Estimated by a model fitted to DFT

formula & theory & remark & work of separation [J/m²] \\
\hline
Re(0001)/C-terminated Ti3AlC(001) stack & estimated r2SCAN+rVV10 & this method has passed no lab check, and failed one on pairs that react & 4.52 \\